Surrogate-model predictions

compound, functional, work of separation [J/m²]
PbSb2O6(11-20)/rhombohedral LaAlO3(10-11), ML-r2SCAN+rVV10, 2.1
KBr(100)/CaF2(111), ML-r2SCAN+rVV10, 0.2
IrO2(110)/NiSb(10-10), ML-r2SCAN+rVV10, 1.5
ThP(100)/Fe2B(001), ML-r2SCAN+rVV10, 2.9